1. HfNi15Zn4 (P4/mmm): ML-r²SCAN plasma frequency 3.47 eV